None of the values below was calculated or measured; each is a machine-learned estimate of what the named method would yield. Some random noise has been added.

If you need the work of separation (relaxed separated slabs minus the joined interface, per unit area, with the impurity on its preferred side) for Pd(001) on HfO2(-111) (baddeleyite structure) with 2.3e14 F atoms per square centimetre where the two meet (remark: this method failed a lab check: a work of adhesion's change between two substrates), surrogate r2SCAN+rVV10 gives about 1.6 J/m².
Method: surrogate r2SCAN; property: relaxed separation work (lower of the values for leaving the impurity on the film or on the substrate); structure: the Sb(0001)/B-ended aluminium diboride-type ScB2(11-21) interface after the addition of a sheet density of 6.7e14 S atoms per cm² (remark: not checked against measurements); value: 0.1 J/m2.
Entry for the Nb(110)/Nb2O5(111) (B-type pentoxide structure) junction incorporating 3.0e14 atoms/cm² of B (remark: this method failed a lab check: a work of adhesion's change between two substrates): surrogate r2SCAN+rVV10 relaxed work of adhesion = about 2.1 J/m2.
The table lists the surrogate r2SCAN+rVV10 interfacial work of separation (both surfaces relaxed, impurity retained by the one that binds it more strongly) for SrO-ended SrTiO3(001) (cubic perovskite structure) coated with NiAl(110), with 0.19 ML of S at the boundary (remark: this method failed a lab check: a work of adhesion's change between two substrates) as 0.6 J/m².
The relaxed separation work (lower of the values for leaving the impurity on the film or on the substrate) for RuAl(110) on ZrO2(111) (baddeleyite structure) with an amount of O equivalent to 0.62 ML where the two meet (remark: not checked against measurements), according to surrogate r2SCAN, is about 1.34 J/m².
Estimated relaxed film-substrate work of separation for the In(101)/NbSi2(0001) (C40 structure) interface with a sheet density of 8.8e14 N atoms per cm² (remark: this method has passed no lab check, and failed one on pairs that react) (surrogate r2SCAN+rVV10): 0.90 J/m2.
Within surrogate r2SCAN, the work of separation after relaxation for AgMg(110)/ZnTiO3(0001) (ilmenite structure) with 11.3 atoms of S per square nanometre between film and substrate (remark: not checked against measurements) comes to 0.4 J/m2.
The predicted relaxed interfacial work of separation for the CuAu(101)-on-B-ended aluminium diboride-type NbB2(0001) interface carrying H impurities at 5.0e14 cm⁻² (remark: this method has passed no lab check, and failed one on pairs that react), using surrogate r2SCAN+rVV10, is about 1.55 J/m².
Surrogate r2SCAN | an interface holding 6.3 atoms/nm² of H between Au(111) and Pt-ended delafossite-type PtCoO2(0001) (remark: not checked against measurements) | relaxed separation energy per unit area | about 1.41 J/m²
We consider a layer of In(101) on a substrate of TiSi-ended Mn5Si3-type Ti5Si3(0001) with F at an areal density of 11.8 nm^-2 sandwiched between them (remark: not checked against measurements), for which the surrogate r2SCAN impurity-modified work of separation is 0.5 J/m².
